Output of a DFT surrogate for materials that may not exist (not calculations).

[ML-r²SCAN] Mg5Pd5Sb (magnesium palladium antimonide) in Pmm2, no. 25, Mg–Pd antisite pair, charge: 0: energy required to interchange two atoms on nearby lattice sites = 0.76 eV